Estimates for ideal, clean interfaces

- NdSe (100) (Fm-3m)/BaSb2O6 (11-20) (P-31m) interface: ML-predicted r²SCAN+rVV10 (remark: this method failed a lab check: work of separation) work of separation 2.48 J/m²
- TiRu (110) (Pm-3m)/Fe (110) (Im-3m) interface: ML-predicted r²SCAN+rVV10 work of separation 4.65 J/m²
- AlP (110) (F-43m)/La4Ti3O12 (0001) (R-3) interface: ML-predicted r²SCAN+rVV10 work of separation 0.73 J/m²
- Pm-3m AuZn(111) on Pm-3m HoTl(100): ML-predicted r²SCAN+rVV10 work of separation 3.11 J/m²